# Neural-network predictions for possibly hypothetical materials

ML-r2SCAN run on Zr6SiAs2 (P-62m) finished: resistivity–mean free path product along the best axis = 36 ×10⁻¹⁶ Ω m²
ML-r2SCAN run on Ca3CoGa3Si2 (P-62m) finished: resistivity–mean free path product along the best axis = 23 ×10⁻¹⁶ Ω m²
ML-r2SCAN run on Y3Cu3Ga (C2/m) finished: resistivity–mean free path product along the best axis = 13 ×10⁻¹⁶ Ω m²
ML-r2SCAN run on La2AuAl (Amm2) finished: resistivity–mean free path product along the best axis = 16 ×10⁻¹⁶ Ω m²